RhGe on 3C-SiC(001) by ML-r2SCAN with HSE06 band edges (remark: this method failed a lab check) → electron injection barrier 0.70 eV
TiP on diamond(001) by ML-r2SCAN with HSE06 band edges (remark: this method failed a lab check) → electron injection barrier 3.99 eV
Mo3Ge–In2AsP(001) interface by ML-r2SCAN with HSE06 band edges (remark: this method failed a lab check) → electron injection barrier -0.01 eV
Zr2Ag on Si(111), with segregated Sb by ML-r2SCAN with HSE06 band edges (remark: this method failed a lab check) → electron injection barrier 0.27 eV
IrSn2–AlGaN2(0001) interface by ML-r2SCAN with HSE06 band edges (remark: this method failed a lab check) → electron injection barrier 1.57 eV
Y5Sn3–ZnO(0001) interface by ML-r2SCAN with HSE06 band edges (remark: this method failed a lab check) → electron injection barrier -0.50 eV
BaSi6–Si(110) interface, with Se segregated at the interface by ML-r2SCAN with HSE06 band edges (remark: this method failed a lab check) → electron injection barrier 0.53 eV
Ni2Si on GaN(10-10) by ML-r2SCAN with HSE06 band edges (remark: this method failed a lab check) → electron injection barrier 0.95 eV
Yb3Si5 on 4H-SiC(0001) by ML-r2SCAN with HSE06 band edges (remark: this method failed a lab check) → electron injection barrier 1.22 eV
TiNi2Ga–GaN(10-10) interface by ML-r2SCAN with HSE06 band edges (remark: this method failed a lab check) → electron injection barrier 0.74 eV
Rh3Se8–AlP(110) interface by ML-r2SCAN with HSE06 band edges (remark: this method failed a lab check) → electron injection barrier 0.86 eV
TiPdGe–c-BN(001) interface by ML-r2SCAN with HSE06 band edges (remark: this method failed a lab check) → electron injection barrier 3.09 eV
TiRu–InGaAs2(001) interface by ML-r2SCAN with HSE06 band edges (remark: this method failed a lab check) → electron injection barrier -0.10 eV
IrGe–Ge(111) interface by ML-r2SCAN with HSE06 band edges (remark: this method failed a lab check) → electron injection barrier 0.71 eV
RhSn2–InP(110) interface by ML-r2SCAN with HSE06 band edges (remark: this method failed a lab check) → electron injection barrier 0.39 eV
LaCo5–Si(110) interface, with Se segregated at the interface by ML-r2SCAN with HSE06 band edges (remark: this method failed a lab check) → electron injection barrier 0.44 eV